Estimated by a model fitted to DFT

With ML-predicted HSE06, we obtain for B on the Si sublattice immediately neighbouring O at an interstitial site in α-quartz SiO2 a reaction energy gain for B_Si(-1) + O_i(-2) → B_Si–O_i(-3) of -1.65 eV.
Calculations on the Be_Al substitutional defect immediately neighbouring the N_O substitutional defect in sapphire (Al2O3) with surrogate HSE06 yield a binding energy (Fermi level at mid-gap) of -0.74 eV.
With estimated HSE06, we obtain for a single B atom replacing Si in the first coordination shell of Ag occupying one C site in 4H-SiC a pair binding energy at total charge +2 of 2.63 eV.
Calculations on a vacancy on the Ca sublattice directly beside Br substituting for F in CaF2 (Fm-3m) with ML-HSE06 yield a fixed-charge binding energy for Br_F(+2) + v_Ca(0) → Br_F–v_Ca(+2) of 4.45 eV.
Calculations on O on Si's site next to Te on Si's site in diamond cubic Si (Fd-3m) with surrogate HSE06 yield a E_B (neutral) of 2.56 eV.
Calculations on Na occupying one B site next to F at an interstitial site in bulk hexagonal BN with ML-HSE06 yield a binding energy (attraction positive) for Na_B(0) + F_i(+1) → Na_B–F_i(+1) of 2.63 eV.
With ML-estimated HSE06, we obtain for Zn occupying one Ga site next to a single B atom replacing Ga in β-Ga2O3 an energy lowering upon pairing, B_Ga(0) + Zn_Ga(0) → B_Ga–Zn_Ga(0) of 0.44 eV.
With ML-estimated HSE06, we obtain for interstitial C next to interstitial Fe in cubic Y2O3 (Ia-3) a binding energy (positive if they attract) (C_i(-2) + Fe_i(0) → C_i–Fe_i(-2)) of 0.61 eV.
With ML-estimated HSE06, we obtain for Se replacing a P atom next to a Fe interstitial in zinc-blende InP (F-43m) a binding energy of the neutral pair of 0.05 eV.
Calculations on the Al_Ce-Te_O complex in fluorite CeO2 with ML-HSE06 yield an energy released by the reaction Al_Ce(-1) + Te_O(+4) → Al_Ce–Te_O(+3) of 3 eV.
With ML-estimated HSE06, we obtain for Ba replacing a Zn atom next to Sn on the Zn site in wurtzite ZnO a complex binding energy, Ba_Zn(0) + Sn_Zn(+2) → Ba_Zn–Sn_Zn(+2) of 0.08 eV.
With ML-estimated HSE06, we obtain for Sc at a Hf site paired with a V_Hf vacancy in HfZrO4 (Pc) (an ordered alloy) a binding energy for Sc_Hf(-1) + v_Hf(-4) → Sc_Hf–v_Hf(-5) of -0.49 eV.
With estimated HSE06, we obtain for a nearest-neighbor pair of P in place of one O atom and Al in place of one Zr atom in monoclinic ZrO2 an equilibrium binding energy at mid-gap of 2.38 eV.
With surrogate HSE06, we obtain for a Cl interstitial beside interstitial Cl in wurtzite AlN (P63mc) a pair binding energy (Cl_i(0) + Cl_i(0) → Cl_i–Cl_i(0)) of 1.49 eV.
Calculations on Ni in place of one Zn atom beside Ca substituting for Zn in zinc-blende ZnS with ML-predicted HSE06 yield a complex binding energy with E_F at mid-gap of 0.12 eV.
With surrogate HSE06, we obtain for N on the C sublattice and one O atom in place of a host C atom on neighbouring sites in diamond a binding energy (positive if they attract) (N_C(+1) + O_C(0) → N_C–O_C(+1)) of 2.51 eV.
Calculations on the 1NN complex of a single F interstitial with an interstitial C atom in wurtzite BeO (P63mc) with surrogate HSE06 yield a complex binding energy for total charge -4 of -0.16 eV.
Calculations on a complex of a Ti atom occupying a Zr site and Zn on the Zr site in ZrSiO4 (I41/amd) with estimated HSE06 yield a fixed-charge binding energy for Ti_Zr(0) + Zn_Zr(-1) → Ti_Zr–Zn_Zr(-1) of 0.21 eV.
Calculations on the Nb_Hf-Ni_i complex in monoclinic HfO2 with estimated HSE06 yield an equilibrium binding energy at mid-gap of -0.11 eV.
Calculations on one Mn atom in an interstitial position with substitutional Zr on the Ga site as its nearest neighbour in crystalline InGaZnO4, with Ga and Zn ordered in rows with ML-predicted HSE06 yield a neutral-state association energy of 0.2 eV.
With ML-predicted HSE06, we obtain for a nearest-neighbor pair of Y at a Si site and a Br atom occupying a N site in β-Si3N4 a complex binding energy with E_F at the conduction band's bottom of -0.32 eV.
With ML-estimated HSE06, we obtain for P at a site normally held by Si directly beside substitutional C on the O site in zircon-type HfSiO4 a charge-neutral pair binding energy of 4.63 eV.
With estimated HSE06, we obtain for the Al_Ti-Fe_i pair in anatase TiO2 (I41/amd) a complex binding energy with E_F at mid-gap of 0.51 eV.
With estimated HSE06, we obtain for the 1NN complex of a single Zr atom replacing Sc with one Mn atom in an interstitial position in cubic Sc2O3 a defect-pair binding energy for Zr_Sc(+1) + Mn_i(+4) → Zr_Sc–Mn_i(+5) of -0.99 eV.
With estimated HSE06, we obtain for the V_Zn-Co_i complex in zinc-blende ZnSe a binding energy with pair and constituents neutral of 3.56 eV.
With ML-estimated HSE06, we obtain for a titanium atom occupying a gallium site beside indium substituting for gallium in GaSb-I a defect-pair binding energy for In_Ga(0) + Ti_Ga(+1) → In_Ga–Ti_Ga(+1) of 0.01 eV.
With ML-estimated HSE06, we obtain for the nearest-neighbour pair of an interstitial N atom and substitutional Sb on the Ga site in zinc-blende GaP an energy lowering upon pairing, Sb_Ga(0) + N_i(-1) → Sb_Ga–N_i(-1) of 0.38 eV.
Calculations on B on Mg's site next to P on O's site in MgO (Fm-3m) with ML-predicted HSE06 yield an energy lowering upon pairing, B_Mg(-1) + P_O(-1) → B_Mg–P_O(-2) of 2.01 eV.
With surrogate HSE06, we obtain for a hydrogen interstitial beside molybdenum replacing a gallium atom in wurtzite GaN a pair binding energy (Mo_Ga(+1) + H_i(+1) → Mo_Ga–H_i(+2)) of -0.02 eV.
With ML-estimated HSE06, we obtain for Si in place of one Al atom paired with a Co interstitial in zinc-blende AlAs a binding energy (positive if they attract) (Si_Al(+1) + Co_i(0) + e⁻ → Si_Al–Co_i(0)) of 0.3 eV.
Calculations on a complex of Bi on the Si site and a F interstitial in SiGe, ordered as zinc blende (the real alloy is random) with ML-estimated HSE06 yield a binding energy (positive if they attract) (between neutral defects) of 1.68 eV.
Calculations on one Na atom in an interstitial position next to P on the Se sublattice in 2H-WSe2 with surrogate HSE06 yield a binding energy (positive if they attract) (Fermi level at the conduction band's bottom) of 0.53 eV.